Task: estimate the ML-r2SCAN+U result for CoNaH2BP2O9(10-2) (P2_1/c, #14).
Answer: VBM depth below vacuum 6.4 eV

Task: estimate the ML-r2SCAN+rVV10 with HSE06 band edges result for Pmc21 AlGaN2(110) [wurtzite (10-10)] on R-3 Y6WO12(01-12).
Answer: valence band discontinuity ΔE_v (positive if higher in AlGaN2) 1.0 eV

Task: estimate the ML-r2SCAN+U result for ZnBa2TeO6(100) (Fm-3m, #225) (from the bulk band edges).
Answer: VBM depth below vacuum 4.3 eV

Task: estimate the ML-DFT-r2SCAN result for intermetallic Ga3Hf(110) (Pm-3n, #223).
Answer: specific surface energy 1.0 J m-2

Task: estimate the ML-DFT-r2SCAN result for Sm2Si4Ge6S14O9 (I4_1/a, #88).
Answer: hole eff. mass 9 m_e

Task: estimate the ML-DFT-r2SCAN result for YIrIn2 (I4mm).
Answer: electrical resistivity at 300 K 34 μΩ·cm

Task: estimate the ML-r2SCAN+rVV10 with HSE06 band edges result for a film of rhombohedral Bi4Se3 (0001) on orthorhombic Ca2SnO4 (101) (remark: this method failed a lab check).
Answer: Schottky barrier to the conduction band 1.8 eV

Task: estimate the ML-DFT-r2SCAN result for intermetallic BaY2Pd9 (R-3m, #166).
Answer: free-carrier plasma frequency 2.7 eV

Q: What does ML-DFT-r2SCAN give for a-MoWY (atomic ratio Mo:W:Y = 54:39:7) (remark: a learned potential made the glass)?
A: The formation energy is 0.4 eV/atom.

Q: What does ML-r2SCAN+rVV10 with HSE06 band edges give for a film of monoclinic CuAl (11-2) on rock-salt MgO (100), coincidence cell 2 (remark: this method failed a lab check)?
A: The Schottky barrier to the conduction band is 2.9 eV.

Q: What does ML-DFT-r2SCAN give for W3Te4 (P63/m)?
A: The electrical resistivity at 300 K is 231 μΩ·cm.

Q: What does ML-DFT-r2SCAN give for intermetallic Ni2Cu8Zn (C2/m, #12)?
A: The estimated bandgap energy is 0.0 eV.

Task: estimate the ML-DFT-r2SCAN result for RhSr on ZrO2 (remark: a learned potential made the glass).
Answer: unrelaxed work of separation 2.6 J m-2

Q: What does ML-DD-r2SCANH with spin-orbit coupling give for MgAc2B2F14 (R3, #146)?
A: The estimated bandgap energy is 11.3 eV.

Task: estimate the ML-DFT-r2SCAN result for intermetallic BaAg2Zn5 (Immm, #71).
Answer: elastic shear modulus 17 GPa

Task: estimate the ML-DFT-r2SCAN result for intermetallic CoLa3(111) (I-43m, #217).
Answer: specific surface energy 0.8 J m-2

Task: estimate the ML-r2SCAN+rVV10 result for GeHBrO (P-1, #2).
Answer: hole eff. mass 1.5 m_e

Q: What does ML-r2SCAN+rVV10 give for melt-quenched amorphous Si26.7Na13.2O60.1 (remark: a learned potential made the glass)?
A: The formation energy is -2.8 eV/atom.

Task: estimate the ML-DFT-PBEsol result for the (152) surface of Nd2ZnSi3 (Imm2).
Answer: work function φ 3.8 eV

Q: What does ML-DFT-r2SCAN give for intermetallic Mg3Al7In21Fe (Cmcm, #63)?
A: The electrical resistivity at 300 K is 42 μΩ·cm.

Task: estimate the ML-DFT-HSE06 result for a (31-2)-oriented surface of cesium lead uranium sulfide (Cs3Pb2US6) (C2/m, #12) (from the bulk band edges).
Answer: VBM depth below vacuum 4.6 eV

Task: estimate the ML-DFT-r2SCAN result for Sc2B4C (Pbam, #55).
Answer: elastic shear modulus 180 GPa

Task: estimate the ML-r2SCAN, quasi-harmonic to first order result for Ge3AlN (P2_13, #198).
Answer: average linear CTE at 300 K (r2SCAN) 6 10⁻⁶/K

Q: What does ML-DFT-r2SCAN give for intermetallic Nb3Ni2HgAu2 (P-62m, #189)?
A: The free-carrier plasma frequency is 3.4 eV.

Q: What does ML-r2SCAN+U give for copper lithium chromium oxide (CuLiCrO5) (P-1, #2)?
A: The estimated bandgap energy is 1.0 eV.

Task: estimate the ML-r2SCAN+rVV10 with HSE06 band edges result for P63/mmc BaAgP(0001) on Ia-3 Sc2O3(100).
Answer: valence band discontinuity ΔE_v (positive if higher in BaAgP) 4.4 eV

Task: estimate the ML-DFT-r2SCAN result for ErHf6Te8 (R-3).
Answer: enthalpy of formation -0.9 eV/atom

Task: estimate the ML-r2SCAN+U result for AlCoCu2Ba2O7 (Ima2, #46).
Answer: hole eff. mass 2.4 m_e

Task: estimate the ML-r2SCAN on a learned potential's paths result for V_Ag migration in intermetallic NiAg7 (Fm-3m, #225) (path: the easiest).
Answer: activation energy for migration 0.5 eV

Task: estimate the ML-DFT-r2SCAN result for a (13-1)-oriented surface of calcium erbium telluride (Ca3Er2Te6) (Cm, #8) (remark: 4f levels left out).
Answer: VBM depth below vacuum 5.1 eV

Q: What does ML-DFT-HSE06 give for Ni at the Ge position (NiGe) in sodium orthogermanate (Na4GeO4) (P-1, #2) (remark: further charges may be stable)?
A: The (+/0) thermodynamic transition level above the valence band edge is 0.7 eV.

Task: estimate the ML-r2SCAN+rVV10 result for the rhombohedral RbSmS2 (10-11)/cubic Rb2O (110) interface (remark: this method failed a lab check).
Answer: work of interfacial separation 0.5 J m-2